Estimated by a model fitted to DFT

formula; method; remark; work of separation [J/m²]
Pm-3n Nb3Ge (111) on a P2_1/m V2O5 (001) substrate; estimated r2SCAN+rVV10; this method failed a lab check: work of separation; 3.89
P-62m TaN(10-11) on Im-3m Nb(100); estimated r2SCAN+rVV10; -; 3.74
Fm-3m Rh (110) on a R-3m Bi2Te2Se (0001) substrate; estimated r2SCAN+rVV10; this method failed a lab check: work of separation; 1.87
P63/mmc Zr(10-11) on Pnma PtSi(011); estimated r2SCAN+rVV10; -; 4.07
R-3 CrCl3 (0001) on a 4H SiC (0001)A substrate; estimated r2SCAN+rVV10; -; 0.54
P4/nmm SrTiN2 (001) on an I4_1/a BaWO4 (001) substrate; estimated r2SCAN+rVV10; -; 0.84
P42/mnm CrO2(100) on F-43m ZnTe(110); estimated r2SCAN+rVV10; this method failed a lab check: work of separation; 1.05
Ima2 Sr2In2O5 (100) on a Fm-3m RbH (110) substrate; estimated r2SCAN+rVV10; -; 1.69